Machine-learning estimates, not calculations

{"formula": "zinc-blende ZnSe", "sg": "F-43m", "case": "V_Zn-Cu_i complex", "xc": "ML-estimated HSE06", "neutral-state association energy [eV]": 2.94}